| crystal | space group | functional | ρλ along the most favorable axis [×10⁻¹⁶ Ω m²] |
|---|---|---|---|
| Mo2Zn | I4/mcm | ML-r2SCAN | 9.6 |